Approximate values from a learned model for possibly hypothetical materials (not simulated directly):

With ML-r²SCAN+rVV10, we obtain for monolayer PtS2 on Sb(0001) a work of separation without relaxation of 0.26 J m⁻².
Calculations on monolayer MoTe2 on NbN(100) with ML-r²SCAN+rVV10 yield a work of separation without relaxation of 1.15 J m⁻².
Calculations on the TiC(100)/1L GaSe contact with ML-r²SCAN+rVV10 yield a work of separation without relaxation of 0.40 J m⁻².
Calculations on the NiSi2(111)/1L MoSe2 contact with ML-r²SCAN+rVV10 yield a work of separation without relaxation of 0.39 J m⁻².